Surrogate-model predictions

formula; method; remark; work of separation [J/m²]
Fm-3m Pt(111) on P212121 ZnO2H2(010); ML-estimated r2SCAN+rVV10; this method failed a lab check: work of separation; 1.48